Approximate values from a learned model for known or invented materials

ML-HSE06 hybrid DFT run on Th2GeP (space group Cmcm) finished: estimated energy band gap = 0.00 eV
ML-r2SCAN+rVV10 run on a-Te0.42S0.3Ge0.28 (remark: a learned potential made the glass) finished: ΔE_form = -0.09 eV/atom
ML-r2SCAN+U run on MgFe2(SeO4)2F2 (space group P-1), at 300 K finished: phonon thermal conductivity of the isotopically pure crystal = 2.72 W/m·K
ML-r2SCAN+rVV10 run on amorphous Pt88Hf12 oxide (remark: a learned potential made the glass) finished: density ρ = 8.06 g/cm³
ML-HSE06 hybrid DFT run on NbLaO4 (space group P21/c), Nb-site vanadium (remark: further charges may be stable) finished: (0/-) level relative to the valence band maximum = 2.92 eV
an ML model of the study of adsorption in HSE06+D4 (starting from r2SCAN's structures) run on (310)-oriented Ra2NaBi3Br2O6 surface (space group Cmcm) finished: F* adsorption energy ΔE_ads (hybrid DFT, HSE06+D4) = 0.38 eV
ML-r2SCAN+rVV10 run on Rb2KMg2Cl7 (space group I4/mmm) finished: estimated energy band gap = 5.56 eV
ML-r2SCAN meta-GGA run on KNa2LiAl2H10 (space group P21/m) finished: static εr = 8.0